Compound; Symmetry; Theory; Result
CrSc2N3; I4/mmm; ML-r2SCAN, quasi-harmonic to first order; α_V/3 at 300 K (r2SCAN) 7.3 ppm/°C
Pd4AgNiTa3; P-3m1; ML-r2SCAN, quasi-harmonic to first order; α_V/3 at 300 K (r2SCAN) 10.4 ppm/°C
Co2Cr3Si5; C2/c; ML-r2SCAN; mean linear CTE at 300 K 10.0 ppm/°C
HfLiGe; P4/nmm; ML-r2SCAN; mean linear CTE at 300 K 12.8 ppm/°C
CuGe2; I4/mcm; ML-r2SCAN; mean linear CTE at 300 K 22.4 ppm/°C
Co2ErB2; I4/mmm; ML-r2SCAN, quasi-harmonic to first order; α_V/3 at 300 K (r2SCAN) 7.5 ppm/°C
YGeAsO6; P312; ML-r2SCAN, quasi-harmonic to first order; α_V/3 at 300 K (r2SCAN) 4.5 ppm/°C
NiMn2TiSc4; R-3m; ML-r2SCAN, quasi-harmonic to first order; α_V/3 at 300 K (r2SCAN) 12.2 ppm/°C